RhMg2F8 (C2/m), (20-1) face, from the bulk band edges
functional: ML-HSE06 hybrid DFT
ionisation energy: 10.37 eV

calcium silicon nitride (P21/c), (110) face, from the bulk band edges
functional: ML-r2SCAN meta-GGA
ionisation energy: 4.24 eV

ordered Hg0.5Zn0.5O (P3m1), (10-10) face, from the bulk band edges
functional: ML-HSE06 hybrid DFT
ionisation energy: 6.51 eV

NiSiO2 (P63/mmc), (10-11) face, from the bulk band edges
functional: ML-r2SCAN meta-GGA
ionisation energy: 5.06 eV

PtZnBeO4 (Imma), (110) face, from the bulk band edges
functional: ML-HSE06 hybrid DFT
ionisation energy: 6.78 eV

Zn2SrF6 (P-31m), (10-12) face, from the bulk band edges
functional: ML-r2SCAN meta-GGA
ionisation energy: 8.29 eV

ZnScInS4 (Imma), (213) surface, from the bulk band edges
functional: ML-HSE06 hybrid DFT
ionisation energy: 6.67 eV

iron(III) arsenate (Cmcm), (001) face, from the bulk band edges
functional: ML-HSE06 hybrid DFT
ionisation energy: 7.81 eV

HfCa2S4 (I4/mmm), (001) face, from the bulk band edges
functional: ML-HSE06 hybrid DFT
ionisation energy: 5.55 eV

Ba2V2SeO9 (P-1), (001) surface, from the bulk band edges
functional: ML-r2SCAN meta-GGA
ionisation energy: 6.56 eV

NbZn2BiO6 (P-1), (010) face, from the bulk band edges
functional: ML-r2SCAN meta-GGA
ionisation energy: 6.31 eV

Cd2MgSeS2 (Cc), (110) face, from the bulk band edges
functional: ML-r2SCAN+rVV10
ionisation energy: 6.43 eV

Ca6Se5S (C2/m), (10-1) face, from the bulk band edges
functional: ML-r2SCAN+rVV10
ionisation energy: 4.96 eV

Ta2MgO5 (Pca21), (010) face, from the bulk band edges
functional: ML-HSE06 hybrid DFT
ionisation energy: 3.95 eV

silicon(IV) fluoride (F-43m), (112) face, from the bulk band edges
functional: ML-r2SCAN meta-GGA
ionisation energy: 10.93 eV

AuPF6 (P-1), (-111) face, from the bulk band edges
functional: ML-r2SCAN+U
ionisation energy: 7.91 eV